ML-r2SCAN predicts that the (Ga_Sb + Sb_Ga) defect complex in Ga3 Ge4 In3 Sb4 (R3, #146) (charge: 0) has an energy to exchange two nearby atoms of 0.47 eV.